These calculated values have been blurred a little, so none is exact.

Note on R-3m KLaS2(10-11) on I-42d ZnGeP2(110): conduction band discontinuity ΔEc (positive if higher in KLaS2) with approximate r²SCAN+rVV10 with HSE06 band edges is about -0.58 eV.
The (+1/0) defect level above the top of the valence band for the complex formed by an O-on-N substitution and interstitial H in h-boron nitride (P63/mmc, #194), according to approximate r2SCAN, is about 0.4 eV.
Approximate r²SCAN with HSE06 band edges puts the Schottky barrier to the valence band for RuZn3 in contact with AlN(000-1) (remark: this method failed its lab check) at 2.3 eV.
For the complex formed by a Mg-on-Si substitution and a missing C atom in 4H-carborundum, the (+1/0) defect level above the top of the valence band expected from approximate r2SCAN is 0.40 eV.
The predicted energy at an interstitial site in the interface with respect to the main interfacial site for Br in an interfacial interstitial site of the GaAs/Ge(001) heterostructure (sheet concentration of 1.55×10¹⁴ atoms/cm²) (remark: another sort of site lies lower), using approximate HSE06, is 0.04 eV.
The approximate r²SCAN with HSE06 band edges prediction for the Schottky barrier to the conduction band of Ir2Si in contact with Si(001), with interfacial Zr (remark: this method failed its lab check) is 0.39 eV.
If you need the vacancy formation energy E_f for vacancy-mediated Ge diffusion on the Ti sublattice in titanium (Ti) (P63/mmc, #194, hcp), approximate r2SCAN gives 2.33 eV.
Next is Pb in contact with BP(001) (remark: this method failed a lab check: a barrier's change between two contacts on one III–V crystal; this method failed a lab check: a barrier's change between two nitrides or other such compounds on Si or Ge), where approximate r²SCAN with HSE06 band edges puts the Schottky barrier to the conduction band at about 1.71 eV.
With approximate HSE06, the binding energy Eb (Fermi energy at the valence band edge, positive means attraction) for the complex formed by a Mg-on-Al substitution and a Si-on-Al substitution in alpha-aluminum(III) oxide (R-3c, #167) is -0.09 eV.
What does approximate r²SCAN+rVV10 with HSE06 band edges give for the valence band discontinuity ΔEv (positive if higher in Ca2SiO4) of the Ca2SiO4(100) (Pnma)/PbS(110) (Fm-3m) heterojunction? about -3.27 eV.
The approximate HSE06 value of the binding energy Eb (neutral pair from neutral constituents, positive means attraction) for the complex formed by a La-on-Hf substitution and a La-on-Zr substitution in hafnium zirconate (HfZrO4) (Pc, #7, ordered alloy phase) is about 0.39 eV.
Note on the complex formed by Bi at a substitutional site and interstitial Cl in diamond cubic elemental silicon: binding energy Eb (neutral pair from neutral constituents, positive means attraction) with approximate HSE06 is about 0.8 eV.
For Zr3Si2 on Ge(111), approximate r²SCAN with HSE06 band edges gives the Schottky barrier to the conduction band as about 0.5 eV.
